Machine-learning estimates, not calculations

crystal	symmetry	system	functional	result
MgO	Fm-3m	interstitial Fe next to interstitial K	ML-predicted HSE06	binding energy (positive if they attract) (Fe_i(0) + K_i(+1) + e⁻ → Fe_i–K_i(0)) 0.31 eV
calcium fluoride	Fm3̄m, #225	Ag-on-Ca substitution next to interstitial O (Ag_Ca–Oᵢ)	estimated HSE06	binding energy (positive if they attract) (Ag_Ca(-1) + O_i(-2) → Ag_Ca–O_i(-3)) -0.38 eV
indium phosphide	-	Zn-on-In substitution next to interstitial Mn (Zn_In–Mnᵢ)	estimated HSE06	binding energy (positive if they attract) (Zn_In(-1) + Mn_i(+2) → Zn_In–Mn_i(+1)) 0.99 eV
aluminum nitride	-	Li-on-Al substitution next to interstitial Li (Li_Al–Liᵢ)	estimated HSE06	binding energy (positive if they attract) (Fermi level at the conduction band's bottom) 1.85 eV
4H-SiC	P63mc	P on Si's site next to Sb on Si's site	estimated HSE06	binding energy (positive if they attract) (P_Si(+1) + Sb_Si(+1) + 2 e⁻ → P_Si–Sb_Si(0)) 0.15 eV
rutile (titanium dioxide)	-	Se-on-O substitution next to a Si-on-Ti substitution (Se_O–Si_Ti)	surrogate HSE06	binding energy (positive if they attract) (Se_O(+2) + Si_Ti(0) → Se_O–Si_Ti(+2)) 0.52 eV
hafnium oxide	Pca2₁, #29	La-on-Hf substitution next to the O self-interstitial (La_Hf–Oᵢ)	ML-estimated HSE06	binding energy (positive if they attract) (La_Hf(-1) + O_i(-2) → La_Hf–O_i(-3)) 0.37 eV
α-quartz GeO2	P3121	Al on Ge's site next to interstitial Mn	ML-predicted HSE06	binding energy (positive if they attract) (Fermi level at mid-gap) 2.27 eV
tetragonal strontium titanate	I4/mcm, #140	In-on-Ti substitution next to the O vacancy (In_Ti–V_O)	estimated HSE06	binding energy (positive if they attract) (In_Ti(-1) + v_O(+2) → In_Ti–v_O(+1)) 0.02 eV
h-boron nitride	-	N on the B site next to interstitial Cu (N_B–Cuᵢ)	ML-predicted HSE06	binding energy (positive if they attract) (between neutral defects) 2.57 eV
gallium antimonide	-	B-on-Ga substitution next to a Na-on-Ga substitution (B_Ga–Na_Ga)	ML-HSE06	binding energy (positive if they attract) (between neutral defects) 0.29 eV
monoclinic zirconia	P2₁/c, #14	Si-on-Zr substitution next to interstitial Fe (Si_Zr–Feᵢ)	ML-predicted HSE06	binding energy (positive if they attract) (Si_Zr(-1) + Fe_i(0) → Si_Zr–Fe_i(-1)) 1.02 eV
β-gallium oxide	-	interstitial Mn next to interstitial Mn (Mnᵢ–Mnᵢ)	ML-estimated HSE06	binding energy (positive if they attract) (between neutral defects) 0.53 eV
germanium	-	P at a substitutional site next to Zn at a substitutional site (P_Ge–Zn_Ge)	ML-HSE06	binding energy (positive if they attract) (Fermi level at mid-gap) 0.9 eV
zinc-blende GaP	F-43m	B on Ga's site next to interstitial N	ML-HSE06	binding energy (positive if they attract) (B_Ga(0) + N_i(+1) → B_Ga–N_i(+1)) 0.77 eV
IGZO	P2/m, #10	Cd-on-Zn substitution next to a Li-on-In substitution (Cd_Zn–Li_In), ordered alloy phase	estimated HSE06	binding energy (positive if they attract) (between neutral defects) 0.2 eV
silicon	-	Mo at a substitutional site next to interstitial Be (Mo_Si–Beᵢ)	ML-estimated HSE06	binding energy (positive if they attract) (Mo_Si(+1) + Be_i(0) → Mo_Si–Be_i(+1)) 0.75 eV
beta-silicon nitride	P6₃/m, #176	B-on-Si substitution next to interstitial Be (B_Si–Beᵢ)	estimated HSE06	binding energy (positive if they attract) (Fermi level at mid-gap) 2.41 eV
quartz (silica)	P3₂21, #154	As-on-Si substitution next to a Nb-on-Si substitution (As_Si–Nb_Si)	ML-HSE06	binding energy (positive if they attract) (between neutral defects) 2.48 eV
2H-tungsten diselenide	-	Be-on-W substitution next to a Re-on-W substitution (Be_W–Re_W)	surrogate HSE06	binding energy (positive if they attract) (Be_W(-2) + Re_W(0) → Be_W–Re_W(-2)) 1.01 eV
bixbyite indium oxide	-	Cl-on-O substitution next to interstitial F (Cl_O–Fᵢ)	surrogate HSE06	binding energy (positive if they attract) (Cl_O(+1) + F_i(-1) → Cl_O–F_i(0)) 0.69 eV
zirconium silicate	I4₁/amd, #141	F-on-O substitution next to a Li-on-Zr substitution (F_O–Li_Zr)	ML-predicted HSE06	binding energy (positive if they attract) (Fermi level at the valence band's top) 0.25 eV
gallium arsenide	-	Re-on-Ga substitution next to interstitial Na (Re_Ga–Naᵢ)	ML-predicted HSE06	binding energy (positive if they attract) (Re_Ga(-1) + Na_i(+1) → Re_Ga–Na_i(0)) 0.48 eV
HfSiO4	I41/amd	Zr on Hf's site next to interstitial O	ML-HSE06	binding energy (positive if they attract) (Zr_Hf(-1) + O_i(-2) → Zr_Hf–O_i(-3)) -0.54 eV
zinc-blende SiGe	F-43m	As on Ge's site next to interstitial O, an ordered alloy	ML-predicted HSE06	binding energy (positive if they attract) (As_Ge(+1) + O_i(0) → As_Ge–O_i(+1)) 0.15 eV
cubic Y2O3	Ia-3	W on Y's site next to interstitial Y	ML-HSE06	binding energy (positive if they attract) (W_Y(+1) + Y_i(+3) → W_Y–Y_i(+4)) -0.2 eV
2H-MoS2	P63/mmc	B on Mo's site next to W on Mo's site	ML-HSE06	binding energy (positive if they attract) (between neutral defects) -0.03 eV
α-alumina	-	K-on-Al substitution next to interstitial vanadium	estimated HSE06	binding energy (positive if they attract) (K_Al(-2) + vanadium_i(0) → K_Al–vanadium_i(-2)) 0.51 eV
CuAu-I ordered In₀.₅Ga₀.₅As	-	Mo-on-In substitution next to interstitial F (Mo_In–Fᵢ), ordered alloy phase	surrogate HSE06	binding energy (positive if they attract) (between neutral defects) 0.93 eV
A-lanthanum oxide	-	Ca-on-La substitution next to a N-on-O substitution (Ca_La–N_O)	estimated HSE06	binding energy (positive if they attract) (Ca_La(-1) + N_O(+4) → Ca_La–N_O(+3)) 1.21 eV
ordered Hf₀.₅Zr₀.₅O₂	Pc, #7	Al-on-Zr substitution next to an As-on-Zr substitution (Al_Zr–As_Zr), ordered alloy phase	estimated HSE06	binding energy (positive if they attract) (between neutral defects) 3.25 eV
gallium nitride	-	Mn-on-Ga substitution next to a Zn-on-Ga substitution (Mn_Ga–Zn_Ga)	estimated HSE06	binding energy (positive if they attract) (Mn_Ga(+2) + Zn_Ga(-1) → Mn_Ga–Zn_Ga(+1)) 1.09 eV